## trigonal Be9Cu8InV3Zn3 [P-3m1]
ML-r²SCAN results
shear modulus of elasticity: 76 GPa

## Y9Zn5Fe7Au [R-3m]
ML-r²SCAN results
shear modulus of elasticity: 33.8 GPa

## monoclinic ordered Mg3Zr0.5Ti0.5O5 [Cc]
ML-r²SCAN results
shear modulus of elasticity: 87 GPa

## tetragonal Al12PdZn3 [P4/mmm]
ML-r²SCAN results
shear modulus of elasticity: 36.1 GPa

## trigonal K6Ra2S6Sr [P-31m]
ML-r²SCAN+rVV10 results
shear modulus of elasticity: 15.9 GPa

## hexagonal AgCaPt4 [P6/mmm]
ML-r²SCAN results
shear modulus of elasticity: 64 GPa

## La3Pt4Zn7 [C2/m]
ML-r²SCAN results
shear modulus of elasticity: 24.3 GPa

## Li4NiW9O20 [P-1]
ML-r²SCAN+U results
shear modulus of elasticity: 60 GPa